Estimated by a model fitted to DFT

FeNi<sub>3</sub> (100) [Pm-3m] with a Nb<sub>5</sub>Ge<sub>3</sub> (110) [I4/mcm] overlayer by surrogate r2SCAN+rVV10 => work of separation 4.84 J/m²
Zr (0001)/rock salt-type BaO (001) interface by surrogate r2SCAN+rVV10 (remark: this method failed a lab check: a work of adhesion's change between two substrates) => work of separation 1.6 J/m²
W<sub>5</sub>Si<sub>3</sub> (110) [I4/mcm] with a SrPd<sub>2</sub> (111) [Fd-3m] overlayer by surrogate r2SCAN+rVV10 => work of separation 2.51 J/m²
K(110) on Ti2N(101) (anti-rutile structure) by surrogate r2SCAN+rVV10 (remark: this method has passed no lab check, and failed one on pairs that react) => work of separation 0.78 J/m²